Formula, Space group, Functional, Hole mass [m_e]
CsTl2AgSe4, No. 82, ML-r²SCAN+rVV10, 0.79
Cu2MgGeO4, No. 10, ML-r2SCAN, 2.19
CsK2YSc2S6, P-1, ML-r2SCAN, 0.98
Na8Mg9Bi2Te12, No. 2, ML-r2SCAN, 1.28
C13H19Cl2NO, P-1, ML-r²SCAN+rVV10, 11.3
Fr2AgHgF6, No. 139, ML-r2SCAN, 1.57
Cd(OCN)2, No. 164, ML-r²SCAN+rVV10, 3.5
Cs3CuO3, No. 2, ML-r2SCAN, 8.3
BeAlCdAgGeS8, No. 7, ML-r²SCAN+rVV10, 2.06
Mg2V4Mo8P4O39, No. 62, ML-r²SCAN+U, 10.9
Se15H14Y2O3, No. 15, ML-r²SCAN+rVV10, 3.9
Rb2KSmCl6, No. 225, ML-r²SCAN+rVV10, 3.00
CaMgSe2, R-3m, ML-r²SCAN+rVV10, 0.78
C6H17Ge2N3O5S2, No. 4, ML-r²SCAN+rVV10, 11.4
Cd4AsS2Br, No. 121, ML-r²SCAN+rVV10, 0.86
TiVO4Cl, C2/m, ML-r2SCAN, 2.44